compound  symmetry  case  theory  remark  (0/-1) thermodynamic transition level above the valence band edge [eV]
PAgPdSe3  P212121  antisite Ag on the Pd sublattice  ML-HSE06 hybrid DFT  further charges may be stable  0.71
Pt2PbS6  C2/m  S vacancy defect  ML-HSE06 hybrid DFT  further charges may be stable  1.20
Sr2LaSbO6  R-3  Li on Sr's site  ML-r²SCAN with HSE06 band edges  further charges may be stable  1.11
PdGeS3  C2/m  Sb at the Ge position  ML-r²SCAN+rVV10 with HSE06 band edges  further charges may be stable  1.69
Sr2GaAlSe5  Cmc21  Li on Sr's site  ML-DD-RSH-CAM  further charges may be stable  0.56
Sc3AsS3  Pm-3m  As vacancy defect  ML-r²SCAN+rVV10 with HSE06 band edges  further charges may be stable  0.99
Y3CuGeS7  P63  Ge on Y's site  ML-r²SCAN with HSE06 band edges  further charges may be stable  0.61
stannite copper magnesium tin sulfide  -  vanadium at the Sn position  ML-r²SCAN with HSE06 band edges  further charges may be stable  0.94
SrGaPaO5  C2/c  O vacancy  ML-DD-RSH-CAM  further charges may be stable  5.81
Li4P2S6 (lithium hexathiohypodiphosphate)  P-3m1  N at the S position  ML-DD-RSH-CAM  further charges may be stable  1.06
Sr4As3  Pbam  As vacancy defect  ML-HSE06 hybrid DFT  further charges may be stable  1.25
CaAl2Se4  P4/nbm  Li at the Ca position  ML-r²SCAN+rVV10 with HSE06 band edges  further charges may be stable  0.50
ZrCoBi  F-43m  Mg at the Bi position  ML-HSE06 hybrid DFT  further charges may be stable  0.13
Cu2SiO4  I4/mmm  Zn on Cu's site  ML-HSE06 hybrid DFT  further charges may be stable  2.42
ScGa7N8  Cm  Mg on Ga's site  ML-r²SCAN with HSE06 band edges  further charges may be stable  0.47
Li8N2Se  I41md  P at the Se position  ML-DD-RSH-CAM  further charges may be stable  1.28
Mg3MoAs4  Pmn21  As vacancy defect  ML-r²SCAN with HSE06 band edges  further charges may be stable  1.05
Rb3GePSe7  P-1  Cl at the Se position  ML-HSE06 hybrid DFT  further charges may be stable  1.34
Rb2Ba2US6  C2/m  antisite Rb on the U sublattice  ML-HSE06 hybrid DFT  further charges may be stable  1.03
Ca5ZnO6  C2/m  Ni at the Zn position  ML-HSE06 hybrid DFT  further charges may be stable  4.29
Al4CO4  Cmc21  B on C's site  ML-HSE06 hybrid DFT  further charges may be stable  2.73
Sr2ZnN2  I4/mmm  native N interstitial  ML-r²SCAN with HSE06 band edges  further charges may be stable  1.13
Mg6GeO8  Fm-3m  Li at the Mg position  ML-DD-RSH-CAM  further charges may be stable  2.38
Sr2Zr3O8  C2/m  Ru at the Zr position  ML-r²SCAN with HSE06 band edges  further charges may be stable  3.17
LaCuTeS  P21/c  N at the Te position  ML-HSE06 hybrid DFT  further charges may be stable  0.00
ZnIn2S4 (zinc indium sulfide)  I-4  antisite S on the In sublattice  ML-HSE06 hybrid DFT  further charges may be stable  1.48
AcSbTe2Se  P21/m  N at the Se position  ML-HSE06 hybrid DFT  further charges may be stable  0.00
ScBiTe3  Pnma  Co at the Sc position  ML-r²SCAN+rVV10 with HSE06 band edges  further charges may be stable  0.34
Zr2Pt2GaSb  I-42d  Sb vacancy defect  ML-DD-RSH-CAM  further charges may be stable  0.79
Ni2NF  Fd-3m  interstitial F  ML-r²SCAN with HSE06 band edges  further charges may be stable  0.88
TlRh4AuSe7  P3  Se on Rh's site  ML-DD-RSH-CAM  further charges may be stable  0.58
Mg6Se5S  C2/m  Li on Mg's site  ML-HSE06 hybrid DFT  further charges may be stable  0.04